Surrogate-model predictions

ML-predicted r2SCAN+rVV10 predicts that Pm-3m ThTe(110) on Pm-3m SrTiO3(100) (remark: this method failed a lab check: work of separation) has an interfacial work of separation of 1.77 J/m^2. ML-predicted r2SCAN+rVV10 gives antiperovskite Ti₃AlC(100) on hexagonal LaCu₂(101̄1) an interfacial work of separation of 2.38 J/m^2. ML-predicted r2SCAN+rVV10 predicts that Na(110)/TiSi-terminated Ti₅Si₃(0001) (Mn5Si3 structure) (remark: this method has passed no lab check, and failed one on pairs that react) has an interfacial work of separation of 1.21 J/m^2. ML-predicted r2SCAN+rVV10 gives rutile RuO₂(110) on monoclinic InTaO₄(111̄) (remark: this method failed a lab check: work of separation) an interfacial work of separation of 0.79 J/m^2.